# Estimates from a network trained on simulations for known or invented materials (not calculations)

Crystal & Symmetry & Case & Functional & Remark & Result \\
\hline
KTaO₃/PbSn₀.₅Ti₀.₅O₃ heterostructure on GdScO₃(001) & - & - & an ML model of a dielectric-dependent hybrid + spin-orbit coupling & this method failed a lab check & conduction band step from KTaO₃ to PbSn₀.₅Ti₀.₅O₃ 0.33 eV \\
As₁₇Ge₂₇Te₅₆ glass & - & - & ML-r²SCAN+rVV10 & a learned potential made the glass & formation energy relative to the pure elements 0.07 eV/atom \\
CsGeBr₃ & No. 160 & - & ML-HSE06 & - & predicted bandgap 1.50 eV \\
Ba2LaAg5S6 & C2/m & (010) surface, from the bulk band edges & ML-HSE06 & - & ionization potential 5.00 eV \\
AlInZnGeN₄ & No. 82 & (1 0 2) surface & ML-r²SCAN & - & E_surf 2.03 J m⁻² \\
Re(0001) deposited on wurtzite-structured BeO(112̄0) & - & - & ML-r²SCAN+rVV10 with HSE06 band edges & - & n-type Schottky barrier 5.18 eV \\
amorphous Si58La23Ta15Ti4 oxynitride with 31% N & - & - & ML-r²SCAN & a learned potential made the glass & predicted bandgap with tail states 2.64 eV \\
Ni₅AlI₂ (2L) & - & - & ML-r²SCAN+rVV10 & this method failed a lab check & work of separation 0.350 J m⁻² \\
BAlBr6 & C2/c & - & ML-r²SCAN+U+rVV10 & - & effective mass of electrons 2.21 m_0 \\
Ni3PdO6 & R3 & - & ML-r²SCAN+U and HSE06 & - & εs 14.3 \\
tetragonal Sn(101) deposited on GeO₂(011̄1) [P3₂21] & - & - & ML-r²SCAN+rVV10 & this method failed a lab check & work of separation 1.12 J m⁻² \\
amorphous SiO₂–HfO₂ dielectric stack incorporating a layer of V–Na–O with cation fractions of 75% V and 25% Na & - & - & ML-r²SCAN & a learned potential made the glass; this method failed a lab check; the HfO2 is largely crystalline & gate threshold voltage shift -0.726 V \\